Surrogate-model predictions

Q: What does estimated r2SCAN+rVV10 give for CsCl-type PrMg(110) on an orthorhombic perovskite YScO₃(001) substrate (remark: this method failed a lab check: work of separation)?
A: The interface separation energy is 1.78 J m⁻².

Q: What does estimated r2SCAN+rVV10 give for tetragonal AlInP₂(001) [zincblende (100)] on an orthorhombic SrHfO₃(010) substrate?
A: The interface separation energy is 1.33 J m⁻².